# Values estimated by a neural network for possibly hypothetical materials (not simulated directly)

ML-r2SCAN with HSE06 band edges predicts that YGa on diamond(001) (remark: this method failed a lab check) has an electron injection barrier of 4.2 eV.

ML-r2SCAN with HSE06 band edges predicts that a MgIr2/silicon(001) stack (remark: this method failed a lab check) has an electron injection barrier of 0.6 eV.

ML-r2SCAN with HSE06 band edges predicts that a Ti3Au/silicon(001) stack, with interfacial Pt (remark: this method failed a lab check) has an electron injection barrier of 0.4 eV.

ML-r2SCAN with HSE06 band edges gives a Mo3S4/SiGe(001) stack (remark: this method failed a lab check) an electron injection barrier of 0.6 eV.

ML-r2SCAN with HSE06 band edges gives a Ni4B3/AlGaAs2(001) stack (remark: this method failed a lab check) an electron injection barrier of 0.9 eV.

ML-r2SCAN with HSE06 band edges gives a TaCr2/InGaP2(001) stack (remark: this method failed a lab check) an electron injection barrier of 0.8 eV.

ML-r2SCAN with HSE06 band edges gives a RuSb/silicon(111) stack, with interfacial Ga (remark: this method failed a lab check) an electron injection barrier of 0.6 eV.

ML-r2SCAN with HSE06 band edges gives a MgPd/indium phosphide (001) stack (remark: this method failed a lab check) an electron injection barrier of 0.3 eV.

ML-r2SCAN with HSE06 band edges predicts that ScIn3 on Si(001), with segregated B (remark: this method failed a lab check) has an electron injection barrier of 0.2 eV.

ML-r2SCAN with HSE06 band edges gives NbPtSi on 6H-SiC(0001) (remark: this method failed a lab check) an electron injection barrier of 1.3 eV.

ML-r2SCAN with HSE06 band edges gives a ditungsten boride/β-Ga2O3(100) stack (remark: this method failed a lab check) an electron injection barrier of 0.3 eV.

ML-r2SCAN with HSE06 band edges predicts that a BePd/boron arsenide (110) stack (remark: this method failed a lab check) has an electron injection barrier of 1.5 eV.

ML-r2SCAN with HSE06 band edges predicts that a TiFe/InAlAs2(001) stack (remark: this method failed a lab check) has an electron injection barrier of 0.5 eV.

ML-r2SCAN with HSE06 band edges gives a PtPb4/germanium(110) stack (remark: this method failed a lab check) an electron injection barrier of 0.7 eV.

ML-r2SCAN with HSE06 band edges predicts that a niobium-tin/germanium(001) stack (remark: this method failed a lab check) has an electron injection barrier of 0.5 eV.

ML-r2SCAN with HSE06 band edges predicts that an ErAu2/beryllium telluride (001) stack (remark: this method failed a lab check; 4f levels left out) has an electron injection barrier of 1.5 eV.